Machine-learning estimates, not calculations

1. orthorhombic antiperovskite Ba3GeO (010)/cubic LiBr (100) interface: surrogate r2SCAN+rVV10 work of separation 0.64 J/m²
2. bcc V (110)/cubic ZnS (110) interface: surrogate r2SCAN+rVV10 (remark: this method failed a lab check: work of separation) work of separation 2.58 J/m²
3. hexagonal Tm (10-11)/cubic CaF2 (111) interface: surrogate r2SCAN+rVV10 (remark: this method failed a lab check: work of separation) work of separation 1.06 J/m²
4. cubic CoAl (110)/fcc Co (110) interface: surrogate r2SCAN+rVV10 work of separation 3.91 J/m²
5. P-43m Cu3TaTe4(110) on F-43m ZrCoBi(110): surrogate r2SCAN+rVV10 work of separation 1.18 J/m²
6. 413 MAX phase AlTi4N3 (0001)/cubic ThN (100) interface: surrogate r2SCAN+rVV10 work of separation 2.34 J/m²
7. P63/mmc Mg(10-10) on I4/mmm Ba4Sb2O(101): surrogate r2SCAN+rVV10 (remark: this method failed a lab check: work of separation) work of separation 0.78 J/m²
8. half-Heusler TmNiSb (110)/hexagonal SrCuAs (10-10) interface: surrogate r2SCAN+rVV10 work of separation 1.41 J/m²
9. trigonal CaMg2N2 (0001)/cubic BeSe (111)A interface: surrogate r2SCAN+rVV10 work of separation 2.12 J/m²
10. body-centered tetragonal In (001)/orthorhombic NbB (111) interface: surrogate r2SCAN+rVV10 work of separation 2.44 J/m²
11. trigonal MgCl2 (0001)/hexagonal LiO (10-10) interface: surrogate r2SCAN+rVV10 work of separation 0.15 J/m²
12. Cmcm Nb2B3(010) on Fm-3m Li3Sb(110): surrogate r2SCAN+rVV10 (remark: this method failed a lab check: work of separation) work of separation 1.76 J/m²
13. P6/mmm ScB2(10-11) on Fm-3m SrS(100): surrogate r2SCAN+rVV10 (remark: this method failed a lab check: work of separation) work of separation 0.9 J/m²
14. tetragonal CoSn2 (110)/hexagonal Ru7B3 (11-20) interface: surrogate r2SCAN+rVV10 work of separation 3.39 J/m²
15. cubic ScSb (100)/tetragonal MnIr (110) interface: surrogate r2SCAN+rVV10 work of separation 2.75 J/m²
16. monoclinic Ba3As14 (010)/δ-UO3 (110) interface: surrogate r2SCAN+rVV10 work of separation 0.64 J/m²
17. rhombohedral B13C2 (0001)/rhombohedral AgScO2 (0001) interface: surrogate r2SCAN+rVV10 (remark: this method failed a lab check: work of separation) work of separation 2.19 J/m²
18. P63/mmc Ti2GaN(0001) on I4/mmm Gd2BiO2(103): surrogate r2SCAN+rVV10 work of separation 3.18 J/m²
19. rhombohedral KHoS2 (10-11)/hexagonal PbI2 (0001) [4H polytype] interface: surrogate r2SCAN+rVV10 work of separation 0.18 J/m²
20. hexagonal Sr (10-10)/cubic FeNi3 (111) interface: surrogate r2SCAN+rVV10 work of separation 2.29 J/m²
21. cubic ScSb (100)/orthorhombic Cr3C2 (100) interface: surrogate r2SCAN+rVV10 work of separation 2.68 J/m²
22. I4/mcm Cr5B3(112) on Fm-3m YH2(111): surrogate r2SCAN+rVV10 work of separation 2.74 J/m²
23. cubic LaH2 (111)/hexagonal GaS (0001) interface: surrogate r2SCAN+rVV10 (remark: this method failed a lab check: work of separation) work of separation 0.73 J/m²
24. tetragonal Y2BiO2 (001)/orthorhombic InI (010) interface: surrogate r2SCAN+rVV10 (remark: this method failed a lab check: work of separation) work of separation 1.49 J/m²
25. cubic Laves phase ZrW2 (111)/B2 TbMg (110) interface: surrogate r2SCAN+rVV10 work of separation 3.18 J/m²
26. tetragonal Zr3Ge (100)/cubic AlP (100) interface: surrogate r2SCAN+rVV10 (remark: this method failed a lab check: work of separation) work of separation 3.4 J/m²
27. tetragonal MnGa (001)/rhombohedral Pd20Te7 (01-12) interface: surrogate r2SCAN+rVV10 work of separation 3.38 J/m²
28. fcc Pt (100)/hexagonal BaAgP (10-10) interface: surrogate r2SCAN+rVV10 (remark: this method failed a lab check: work of separation) work of separation 2.91 J/m²
29. orthorhombic Hf3AlN (010)/trigonal Ta2C (01-11) interface: surrogate r2SCAN+rVV10 work of separation 3.99 J/m²
30. columbite CaNb2O6 (100)/hexagonal InN (10-10) interface: surrogate r2SCAN+rVV10 work of separation 1.21 J/m²
31. C2/m Nb6C5(110) on P4/mmm NbIr(100): surrogate r2SCAN+rVV10 work of separation 4.82 J/m²
32. cubic FeSi (110)/tetragonal HfO2 (100) interface: surrogate r2SCAN+rVV10 work of separation 1.57 J/m²